Neural-network predictions for possibly hypothetical materials (not calculations)

## AlZn<sub>2</sub>Sn<sub>4</sub> [C2/m]
ML-r2SCAN results
ΔE<sub>f</sub>: 0.1 eV atom⁻¹

## Y<sub>3</sub>Zn<sub>2</sub>RhIn<sub>3</sub> [P-62m]
ML-r2SCAN results
ΔE<sub>f</sub>: -0.7 eV atom⁻¹